Machine-learning estimates, not calculations

monoclinic HfO2 (P21/c), complex of the As_O substitutional defect and Ti at a site normally held by Hf at nearest-neighbour separation; ML-predicted HSE06; binding energy, neutral complex from neutral partners: 0.8 eV
wurtzite GaN, Sb_Ga-Ti_Ga complex; ML-estimated HSE06; binding energy (positive if they attract) (Sb_Ga(+2) + Ti_Ga(0) → Sb_Ga–Ti_Ga(+2)): 0.11 eV
hexagonal La2O3, Re on the La site next to a Cl interstitial; surrogate HSE06; binding energy of the pair in charge state +4: 0.17 eV
crystalline InGaZnO4, with Ga and Zn ordered in rows, 1NN complex of one Ba atom in place of a host In atom with the V_Zn defect; estimated HSE06; energy lowering upon pairing, Ba_In(-1) + v_Zn(-1) → Ba_In–v_Zn(-2): 0.36 eV
zinc-blende InP (F-43m), substitutional Ga on the P sublattice paired with Sn at an In site; estimated HSE06; binding energy (positive if they attract) (Ga_P(+1) + Sn_In(+1) → Ga_P–Sn_In(+2)): 0.04 eV
α-Al2O3, O at an interstitial site in the first coordination shell of Sr substituting for Al; ML-predicted HSE06; energy lowering upon pairing, Sr_Al(-1) + O_i(0) → Sr_Al–O_i(-1): 0.75 eV
wurtzite ZnO, substitutional Zr on the Zn site next to Li occupying one Zn site; ML-predicted HSE06; binding energy (positive if they attract) (Li_Zn(-1) + Zr_Zn(+2) → Li_Zn–Zr_Zn(+1)): 1.11 eV
sinoite (Si2N2O), Mn_Si-N_O complex; surrogate HSE06; pair binding energy at total charge +1: 0.81 eV
β-Si3N4, Hf_Si-S_N pair; ML-HSE06; binding energy (positive if they attract) (Fermi level at the valence band's top): 0.1 eV
monoclinic ZrO2 (P21/c), 1NN complex of an extra Co atom between lattice sites with Ga substituting for Zr; ML-predicted HSE06; binding energy associated with Ga_Zr(-1) + Co_i(-1) → Ga_Zr–Co_i(-2): 0.66 eV
silicon, interstitial F next to interstitial H; ML-predicted HSE06; binding energy with the Fermi level at mid-gap: 1.12 eV
4H-SiC, In on Si's site next to Ti on Si's site; ML-HSE06; complex binding energy for total charge -1: 0.06 eV
zinc-blende gallium monoarsenide (F-43m), defect pair of Cu substituting for Ga and the vanadium interstitial; surrogate DFT-HSE06; pairing energy for (Cu_Ga–vanadium_i)^{+1} formed from Cu_Ga^{-1} + vanadium_i^{+2} (positive = bound): 1.26 eV
α-quartz SiO2, Si vacancy next to an extra, interstitial F atom; ML-predicted HSE06; binding energy (positive if they attract) (v_Si(0) + F_i(-1) → v_Si–F_i(-1)): 1.7 eV